Surrogate-model predictions

ML-estimated r2SCAN+rVV10 run on K2PdCl4(100) on Sm2O2S(0001) finished: separation work = 0.23 J/m^2
ML-estimated r2SCAN+rVV10 run on K(110) on top of TaN(10−10) (tungsten carbide type) (remark: this method has passed no lab check, and failed one on pairs that react) finished: ideal work of separation (W_sep) = 1.19 J/m^2
ML-estimated r2SCAN+rVV10 run on Sn(101) on YI3(0001) (remark: this method failed a lab check: work of separation) finished: separation work = 0.22 J/m^2
ML-estimated r2SCAN+rVV10 run on NbRu(101) on hexagonal BN(0001) (remark: this method failed a lab check: work of separation) finished: separation work = 0.85 J/m^2
ML-estimated r2SCAN+rVV10 run on P63/mmc Mg(10-11) on R-3m Ba3As2O8(01-12) (remark: this method failed a lab check: work of separation) finished: separation work = 0.88 J/m^2
ML-estimated r2SCAN+rVV10 run on Cu3Au(100) on Pd4S(001) finished: separation work = 3.8 J/m^2
ML-estimated r2SCAN+rVV10 run on Cu2O(110) on Cs2GeF6(111) finished: separation work = 0.47 J/m^2
ML-estimated r2SCAN+rVV10 run on TiRu(100) on Nb3Se4(11-20) finished: separation work = 2.28 J/m^2